Cu$_2$GaNiZr (P4/mmm) by ML-DFT (r2SCAN) → shear modulus 52 GPa
HfAl3Cu4Sn7O23 (C2/m) by ML-r²SCAN+rVV10 → shear modulus 75 GPa